| Crystal | Symmetry | Theory | Shear modulus G [GPa] |
|---|---|---|---|
| Au4Mo | Immm | ML-DFT (r2SCAN) | 37.9 |